Surrogate-model predictions for real and hypothetical materials (not calculations).

## FeVO4 (space group P2/c), V vacancy
ML-r2SCAN with HSE06 band edges results
remark: further charges may be stable
transition level above valence band (+1/0): 0.88 eV

## FeTe2 (space group Pnnm), Cl on Te's site
ML-r2SCAN with HSE06 band edges results
remark: further charges may be stable
transition level above valence band (+1/0): 0.31 eV

## C32H28F6I8O4Zn (space group P-1), selenium at the fluorine position
ML-r2SCAN+rVV10 with HSE06 band edges results
remark: further charges may be stable
transition level above valence band (+1/0): 0.98 eV

## LiTeS (space group Pnma), phosphorus at the sulfur position
ML-DD-RSH-CAM results
remark: further charges may be stable
transition level above valence band (+1/0): 0.37 eV

## MoSi2 (space group P6222), interstitial H
ML-r2SCAN with HSE06 band edges results
remark: further charges may be stable
transition level above valence band (+1/0): 0.51 eV

## BaSrSn2Se3S (space group P21), selenium on the tin site
ML-r2SCAN with HSE06 band edges results
remark: further charges may be stable
transition level above valence band (+1/0): 0.27 eV

## Ti3Ni4As4 (space group I-42m), arsenic on the nickel site
ML-r2SCAN with HSE06 band edges results
remark: further charges may be stable
transition level above valence band (+1/0): 0.97 eV

## cadmium phosphorus triselenide (space group R-3), silicon at the selenium position
ML-DD-RSH-CAM results
remark: further charges may be stable
transition level above valence band (+1/0): 0.90 eV